compound & symmetry & method & predicted band gap E_g [eV] \\
\hline
Ga3Ca5F19 & #1 & ML-HSE06 hybrid DFT & 8.47 \\